Surrogate-model predictions for materials that may not exist.

| Crystal | Symmetry | Case | Theory | Remark | Result |
|---|---|---|---|---|---|
| gallium tantalate | Pnc2, #30 | Ga-site Cd | an ML model of the study of a defect (r²SCAN, against HSE06's band edges, with one trapped carrier's self-interaction removed) | further charges may be stable | mid-gap defect formation energy in the most favourable chemical-potential limit 1.1 eV |
| BeHg2Te3 | Cmc21, #36 | Te-site I, in the growth limit that most favours this defect | ML-r²SCAN+rVV10 with HSE06 band edges | further charges may be stable | formation energy with the Fermi level at midgap 0.7 eV |
| CsNpO6Sb | C2, #5 | O-site F, in the growth limit that most favours this defect | ML-r²SCAN with HSE06 band edges | further charges may be stable | formation energy with the Fermi level at midgap 0.2 eV |
| CuPt2S4 | P2/m, #10 | Pt-site Ti | an ML model of the study of a defect (r²SCAN, against HSE06's band edges) | further charges may be stable | mid-gap defect formation energy in the most favourable chemical-potential limit 0.3 eV |
| Cd2MoO7Te | P21, #4 | Te on the Mo site, in the growth limit that most favours this defect | ML-r²SCAN with HSE06 band edges | further charges may be stable | formation energy with the Fermi level at midgap 1.0 eV |
| ZnBe3Te4 | R3m | Zn on Te's site, in the growth that favours it most | ML-r²SCAN with HSE06 band edges | further charges may be stable | formation energy with the Fermi level at midgap 3.0 eV |
| KGaBiSb3 | Pnma | interstitial Tl | an ML model of the study of a defect (r²SCAN, against HSE06's band edges) | further charges may be stable | mid-gap defect formation energy in the most favourable chemical-potential limit 1.3 eV |
| wurtzite-derived zinc titanium nitride | - | Ti-site Al | an ML model of the study of a defect (r²SCAN, against HSE06's band edges) | further charges may be stable | mid-gap defect formation energy in the most favourable chemical-potential limit 0.5 eV |
| Ag5Ba2LaS6 | C2/m, #12 | S-site Sn, in the growth limit that most favours this defect | ML-r²SCAN with HSE06 band edges | further charges may be stable | formation energy with the Fermi level at midgap 3.4 eV |
| KGeNbO5 | P-1 | Sn on Nb's site, in the growth that favours it most | ML-r²SCAN with HSE06 band edges | further charges may be stable | formation energy with the Fermi level at midgap 0.4 eV |
| Li3Na5S8Ti2 | C2/c, #15 | S interstitial, in the growth limit that most favours this defect | ML-r²SCAN with HSE06 band edges | further charges may be stable | formation energy with the Fermi level at midgap 0.8 eV |
| Cd2Si2AsP3 | C2 | Si on Cd's site, in the growth that favours it most | ML-r²SCAN with HSE06 band edges | further charges may be stable | formation energy with the Fermi level at midgap 1.6 eV |
| Ca6TmCd2CuTe10 | R-3m | interstitial H | an ML model of the study of a defect (r²SCAN, against HSE06's band edges) | further charges may be stable | mid-gap defect formation energy in the most favourable chemical-potential limit 1.6 eV |
| bismuth disulfide | C2/m, #12 | Bi-site Tm | an ML model of the study of a defect (r²SCAN+rVV10, against HSE06's band edges) | further charges may be stable | mid-gap defect formation energy in the most favourable chemical-potential limit 0.5 eV |
| Co2OS2 | P21/c, #14 | S on the O site, in the growth limit that most favours this defect | ML-r²SCAN with HSE06 band edges | further charges may be stable | formation energy with the Fermi level at midgap 1.4 eV |
| HgCd2Se2Te | Cmc21 | Sb on Te's site, in the growth that favours it most | ML-r²SCAN+rVV10 with HSE06 band edges | further charges may be stable | formation energy with the Fermi level at midgap 0.9 eV |
| ruthenium monosilicide | P213, #198 | Si-site Ga, in the growth limit that most favours this defect | ML-r²SCAN with HSE06 band edges | further charges may be stable | formation energy with the Fermi level at midgap 0.3 eV |
| PdRb2Te2 | Immm, #71 | interstitial Ca | an ML model of the study of a defect (r²SCAN+rVV10, against HSE06's band edges) | further charges may be stable | mid-gap defect formation energy in the most favourable chemical-potential limit 2.2 eV |
| zirconium disulfide | R-3m, #166 | Zr-site Tb, in the growth limit that most favours this defect | ML-r²SCAN+rVV10 with HSE06 band edges | further charges may be stable | formation energy with the Fermi level at midgap 1.2 eV |
| calcium metagermanate | P-1, #2 | Ca-site Li, in the growth limit that most favours this defect | ML-r²SCAN with HSE06 band edges | further charges may be stable | formation energy with the Fermi level at midgap 0.9 eV |
| MgO5SrU | C2/c, #15 | interstitial Cl, in the growth limit that most favours this defect | ML-r²SCAN with HSE06 band edges | further charges may be stable | formation energy with the Fermi level at midgap 2.4 eV |
| AsB2P | Pna21, #33 | interstitial H | an ML model of the study of a defect (r²SCAN+rVV10, against HSE06's band edges) | further charges may be stable | mid-gap defect formation energy in the most favourable chemical-potential limit 2.9 eV |
| Ba3ZnGe2 | P21/c | Y on Ba's site, in the growth that favours it most | ML-r²SCAN with HSE06 band edges | further charges may be stable | formation energy with the Fermi level at midgap 0.4 eV |
| bismuth tungstate | Aea2, #41 | interstitial H | an ML model of the study of a defect (r²SCAN, against HSE06's band edges) | further charges may be stable | mid-gap defect formation energy in the most favourable chemical-potential limit -0.2 eV |